Estimated by a model fitted to DFT

cubic diamond (C), Au_C-Zn_C pair | ML-estimated HSE06 | binding energy (attraction positive) for Au_C(0) + Zn_C(-1) → Au_C–Zn_C(-1) 4.92 eV
4H-SiC [P63mc], one Mg atom in place of a host Si atom in the first coordination shell of the B-on-Si substitution | surrogate HSE06 | association energy for B_Si(-1) + Mg_Si(-2) → B_Si–Mg_Si(-3) -0.86 eV
wurtzite GaN, I at a N site beside Cd in place of one Ga atom | ML-HSE06 | neutral-state association energy 3.47 eV
corundum (Al2O3), complex of vanadium at an interstitial site and Al-site Ca | estimated HSE06 | binding energy (EF at the VBM, energy released on pairing) -0.16 eV
ceria (CeO2) [Fm-3m], complex of the O vacancy and a F_i interstitial | ML-HSE06 | stabilization energy of the pair in v_O(0) + F_i(-1) → v_O–F_i(-1) 0.66 eV
polar orthorhombic HfO2, Y at a site normally held by Hf in the first coordination shell of an interstitial Cr atom | ML-predicted HSE06 | binding energy with pair and constituents neutral 3.65 eV
monoclinic ZrO2 [P21/c], In_Zr substitutional defect and F substituting for O side by side | estimated HSE06 | binding energy, neutral complex from neutral partners 4.96 eV
wurtzite AlN [P63mc], Ni_Al-Ti_Al pair | ML-predicted HSE06 | binding energy (positive if they attract) (Ni_Al(-1) + Ti_Al(+1) → Ni_Al–Ti_Al(0)) 0.62 eV
germanium, one Sn atom in place of a host Ge atom next to an extra Fe atom between lattice sites | estimated HSE06 | defect-pair binding energy for Sn_Ge(0) + Fe_i(+1) → Sn_Ge–Fe_i(+1) 0.04 eV
bulk 2H-MoS2, O at a site normally held by S as a nearest neighbour of Se substituting for S | ML-estimated HSE06 | binding energy evaluated at the valence band's top 0.01 eV
β-Si3N4 [P63/m], Al_Si-Ca_Si complex | surrogate HSE06 | binding energy evaluated at the conduction band's bottom -1.31 eV
silicon, Bi on Si's site next to interstitial Be | ML-HSE06 | E_B (neutral) 0.46 eV